# A fitted model's guesses for materials that may not exist (not calculations)

Ga4 In3 Rh2 Sn1 Sr3 [Cm] by ML-DFT (r2SCAN) → formation enthalpy -0.56 eV atom⁻¹
Cl1 Cs6 F2 H3 [C2/m] by ML-r2SCAN+rVV10 → m_h* 6.7 mₑ
monolayer ZrS3 on NbC(100) by ML-r2SCAN+rVV10 → work of separation without relaxation 0.73 J/m2
C14 Li1 O10 Ta3 Ti17 [P-3m1] by ML-DFT (r2SCAN) → modulus of rigidity 74 GPa